Approximate values from a learned model (not first-principles results):

Q: What does ML-DFT (r2SCAN) give for ZrF2 (zirconium(II) fluoride) (space group Pmn21)?
A: The shear modulus μ is 38.6 GPa.

Task: estimate the ML-DFT (r2SCAN) result for Sn16Pt3Rh4Au (space group P4/mmm).
Answer: shear modulus μ 27.9 GPa